Neural-network predictions for real and hypothetical materials (not calculations).

Tb₄Nd₂Te₆Se₃(100) slab [Amm2, orthorhombic] by an ML model of the study of adsorption in HSE06+D4 (starting from r2SCAN+rVV10's structures) -> ΔE_S* (HSE06+D4) -0.45 eV
Sr₃Ge₂As₄Pt₃(131) slab [Cmcm, orthorhombic] by ML-RPBE -> DFT (RPBE) adsorption energy for H* -0.07 eV
YBiAl₂S₆(010) slab [Pmn2₁, orthorhombic] by ML-RPBE -> DFT (RPBE) adsorption energy for H* 1.00 eV
C₁₃H₈BrI₂NO(10-1) slab [P-1, triclinic] by an ML model of the study of adsorption in HSE06+D4 (starting from r2SCAN's structures) -> ΔE_H* (HSE06+D4) 0.51 eV
BaSrB₁₂(111) slab [Fm-3m, cubic] by ML-RPBE -> ΔE_ads(NH₂) at the RPBE level -0.98 eV
Ho₂Ni₁₂As₇(10-10) slab [P-6, hexagonal] by ML-RPBE -> ΔE_ads(N₂) at the RPBE level 0.08 eV
Cu3Si [Cmcm], (130) surface by ML-r²SCAN -> E_ads(H) from r2SCAN -0.32 eV
Ag2ZrSO6 [R-3], (11-23) surface by ML-r²SCAN -> CO adsorption energy (r2SCAN) -0.87 eV
BiCrSe2 [P21/m], (10-1) surface by an ML model of the study of adsorption in HSE06 (starting from r2SCAN's structures) -> energy of hydrogen adsorption with the Heyd–Scuseria–Ernzerhof (HSE06) functional 0.37 eV
Ca₄RhSb(20-1) slab [C2/c, monoclinic] by ML-RPBE -> DFT (RPBE) adsorption energy for N* -0.51 eV
AcNi₂GeAs(112) slab [P4/nmm, tetragonal] by ML-RPBE -> ΔE_ads(CH₃) at the RPBE level 0.73 eV
Hf6PtSb2 [P-62m], (0001) surface by ML-RPBE -> DFT (RPBE) adsorption energy for O* -3.43 eV